Values estimated by a neural network for known or invented materials:

ML-DFT-r2SCAN run on Na4Mg3Ti3Al2 (P63mc) finished: DOS(EF) = 0.445 per eV per atom
ML-DFT-r2SCAN run on ordered Sr1.5Ca3.5Te2 (R-3m) finished: DOS(EF) = 0.397 per eV per atom
ML-DFT-r2SCAN run on Ti3W3Ge4 (Amm2) finished: DOS(EF) = 0.475 per eV per atom
ML-DFT-r2SCAN run on Ni7Si3 (P63mc) finished: DOS(EF) = 0.465 per eV per atom
ML-r2SCAN+rVV10 run on Al3In3SbPRh (P-62m) finished: DOS(EF) = 0.293 per eV per atom
ML-DFT-r2SCAN run on Bi4SiS3 (I4/mmm) finished: DOS(EF) = 0.317 per eV per atom
ML-DFT-r2SCAN run on Sr2Ir3TeGa4 (P-4m2) finished: DOS(EF) = 0.396 per eV per atom
ML-DFT-r2SCAN run on La5ScMg4 (P4/mmm) finished: DOS(EF) = 0.99 per eV per atom